Surrogate-model predictions

{"compound": "SiC", "space_group": "P63mc", "system": "Fe hopping via vacancies, 4H, on Si's site, paired with a vacancy of Si, charge +1", "method": "estimated HSE06", "activation energy for migration [eV]": 5.49}